Estimates for ideal, clean interfaces

We ran estimated r2SCAN+rVV10 on Fd-3m MgCu2(111) on P-3m1 PdTe2(0001) and found that its work of separation (WoS) is 1.71 J m-2.

When NaF(100)/Ca$_{4}$Bi$_{2}$O(001) is calculated with estimated r2SCAN+rVV10, the work of separation (WoS) is 0.6 J m-2.

We ran estimated r2SCAN+rVV10 on Na(100)/Ni$_{3}$Si(111) and found that its work of separation (WoS) is 1.43 J m-2.

When Fd-3m ScNi2(111) on P63/mmc Nb2AlC(0001) is calculated with estimated r2SCAN+rVV10, the work of separation (WoS) is 4.98 J m-2.

We ran estimated r2SCAN+rVV10 on Pm-3m CuAu3(111) on P4/nmm NdOCl(001) (remark: this method failed a lab check: work of separation) and found that its work of separation (WoS) is 0.38 J m-2.

We ran estimated r2SCAN+rVV10 on WS$_{2}$(0001)/4H SiC(0001)B and found that its work of separation (WoS) is 0.61 J m-2.

When LaRh(001)/Ta$_{2}$C(0001) is calculated with estimated r2SCAN+rVV10, the work of separation (WoS) is 3.24 J m-2.

We ran estimated r2SCAN+rVV10 on YAg(110)/CdBr$_{2}$(0001) [4H polytype] (remark: this method failed a lab check: work of separation) and found that its work of separation (WoS) is 0.99 J m-2.

When Nb$_{21}$S$_{8}$(100)/Ni$_{3}$Si(100) is calculated with estimated r2SCAN+rVV10, the work of separation (WoS) is 4.2 J m-2.

When SnTe(110)/SnS$_{2}$(0001) is calculated with estimated r2SCAN+rVV10, the work of separation (WoS) is 0.3 J m-2.

When Ti$_{3}$Se$_{4}$(10$\bar{1}$0)/Sb$_{2}$Se$_{3}$(100) is calculated with estimated r2SCAN+rVV10 (remark: this method failed a lab check: work of separation), the work of separation (WoS) is 0.9 J m-2.

We ran estimated r2SCAN+rVV10 on LaBi(100)/MgO(100) (remark: this method failed a lab check: work of separation) and found that its work of separation (WoS) is 0.44 J m-2.

We ran estimated r2SCAN+rVV10 on CuAl$_{2}$(211)/BaAg$_{2}$(011) and found that its work of separation (WoS) is 1.6 J m-2.

When the Ga(010)/Si$_{3}$N$_{4}$(10$\bar{1}$0) (α-silicon nitride type) interface is calculated with estimated r2SCAN+rVV10 (remark: this method failed its lab check), the interfacial cleavage energy is 2.11 J m-2.

We ran estimated r2SCAN+rVV10 on Co$_{2}$MnGe(110)/HfRu(110) and found that its work of separation (WoS) is 4.34 J m-2.

We ran estimated r2SCAN+rVV10 on Ca(110)/MnAl(201) and found that its work of separation (WoS) is 1.95 J m-2.

We ran estimated r2SCAN+rVV10 on Gd$_{2}$BiO$_{2}$(103)/hexagonal Co(10$\bar{1}$0) and found that its work of separation (WoS) is 2.11 J m-2.

We ran estimated r2SCAN+rVV10 on BeS(110)/Na$_{2}$Se(110) and found that its work of separation (WoS) is 0.61 J m-2.

When WTe$_{2}$(001)/Ta$_{2}$N(10$\bar{1}$0) is calculated with estimated r2SCAN+rVV10, the work of separation (WoS) is 1.35 J m-2.

When Mo$_{5}$Si$_{3}$(101)/TiSi$_{2}$(001) [Fddd] is calculated with estimated r2SCAN+rVV10, the work of separation (WoS) is 3.85 J m-2.

When ZrB$_{2}$(10$\bar{1}$1)/SrBi$_{2}$O$_{4}$(100) is calculated with estimated r2SCAN+rVV10 (remark: this method failed a lab check: work of separation), the work of separation (WoS) is 0.94 J m-2.

We ran estimated r2SCAN+rVV10 on HfGe$_{2}$(001)/ThCu$_{2}$P$_{2}$(10$\bar{1}$1) (remark: this method failed a lab check: work of separation) and found that its work of separation (WoS) is 1.57 J m-2.

When YIr$_{2}$(100)/Mo(110) is calculated with estimated r2SCAN+rVV10, the work of separation (WoS) is 4.51 J m-2.

We ran estimated r2SCAN+rVV10 on I-42d CdSiAs2(101) on Pm-3m BaSnO3(110) and found that its work of separation (WoS) is 0.81 J m-2.